InBiSeS2 (space group Cmc21); ML-r²SCAN+rVV10; ZPE: 27.9 meV/atom